AgHf3N (space group Pm-3m) by ML-r2SCAN -> reflectance (dip in reflectance) 45.1 %
Ca5RuZn4 (space group P4/mmm) by ML-r2SCAN -> reflectance (dip in reflectance) 49.7 %
Ga3Pt4Sc2 (space group C2/m) by ML-r2SCAN -> reflectance (dip in reflectance) 42.6 %
BaCoPt (space group P3m1) by ML-r2SCAN+rVV10 -> reflectance (dip in reflectance) 41.0 %
AlCa2Rh (space group R3m) by ML-r2SCAN+rVV10 -> reflectance (dip in reflectance) 47.3 %
BaLaZn10 (space group Pmmm) by ML-r2SCAN -> reflectance (dip in reflectance) 61.7 %
KNa3S8V4 (space group I4/mmm) by ML-r2SCAN+rVV10 -> reflectance (dip in reflectance) 17.4 %
CuMnN3SY4 (space group Pnnm) by ML-r2SCAN -> reflectance (dip in reflectance) 25.5 %
BiNiZn14 (space group Amm2) by ML-r2SCAN -> reflectance (dip in reflectance) 70.8 %
FeIr2P3Sc9 (space group R-3m) by ML-r2SCAN -> reflectance (dip in reflectance) 39.2 %
HfRuZn14 (space group Amm2) by ML-r2SCAN -> reflectance (dip in reflectance) 60.5 %
Ir3La6Li8P2Sb2Zn (space group P-6) by ML-r2SCAN+rVV10 -> reflectance (dip in reflectance) 35.6 %
B6Dy3Os3Sr2Zn4 (space group P4/mmm) by ML-r2SCAN -> reflectance (dip in reflectance) 38.6 %
Ge4Ir4Sm3 (space group I-43m) by ML-r2SCAN -> reflectance (dip in reflectance) 42.5 %
Y3PdIr2 (space group P-3m1) by ML-r2SCAN -> reflectance (dip in reflectance) 32.6 %
CaIrLa2Y (space group R3m) by ML-r2SCAN -> reflectance (dip in reflectance) 38.3 %
Ca4Ce8Ge3Sb3N4 (space group P-3m1) by ML-r2SCAN+rVV10 -> reflectance (dip in reflectance) 34.5 %
S6Se18Sn15Th2Tm3 (space group C2/m) by ML-r2SCAN -> reflectance (dip in reflectance) 40.0 %
La6LuPd4Zn16 (space group R3m) by ML-r2SCAN -> reflectance (dip in reflectance) 56.2 %
Al3Ga2NiY3 (space group P-62m) by ML-r2SCAN -> reflectance (dip in reflectance) 47.5 %
Rh3PtAl4 (space group R-3m) by ML-r2SCAN -> reflectance (dip in reflectance) 34.1 %
Ir2Si2Sr (space group Fddd) by ML-r2SCAN -> reflectance (dip in reflectance) 32.6 %
AlCa (space group C2/m) by ML-r2SCAN -> reflectance (dip in reflectance) 51.0 %
GaHf2Mo (space group P4/mmm) by ML-r2SCAN -> reflectance (dip in reflectance) 46.6 %